1. La₆Bi₂Sb₃Se (C2/m): ML-r2SCAN+rVV10 plasma frequency ωp 2.59 eV
2. InₓAl₁₋ₓN (x = 0.1875)/AlₓGa₁₋ₓN (x = 0.75) heterostructure on GaN(101̄0): ML-HSE06 + SOC (remark: this method failed a lab check) conduction band offset (Al₀.₇₅Ga₀.₂₅N relative to In₀.₁₈₇₅Al₀.₈₁₂₅N) 0.53 eV
3. Ta₅Te₄ (I4/m), neutral tantalum-site vacancy, Ta-rich conditions: ML-DFT-r2SCAN energy of formation 0.85 eV
4. BAlN2 (Pna21), N migration by the vacancy mechanism, charge: -3, path: the easiest: ML-r2SCAN on a learned potential's paths barrier height for migration 2.89 eV